# Surrogate-model predictions for real and hypothetical materials (not calculations)

ML-r2SCAN+U predicts that Cr3Mn3Nb2O16 in P1 has an elastic stiffness constant C33 of 203 GPa.